# ML estimates for real and hypothetical materials (not calculations)

We ran ML-r2SCAN and r2SCAN+rVV10 on CaMnTe2 (space group P-4m2) and found that its refractive index n is 2.27. When Ca4MgTe5 (space group C2/c) is calculated with ML-hybrid DFT (HSE06), the refractive index n is 2.47. When Cs2MgP2S6 (space group C2/c) is calculated with ML-r2SCAN and r2SCAN+rVV10, the refractive index n is 1.99. We ran ML-hybrid DFT (HSE06) on Sr<sub>2</sub>ThWO<sub>6</sub> (space group P2<sub>1</sub>/c, no. 14) and found that its refractive index n is 2.13.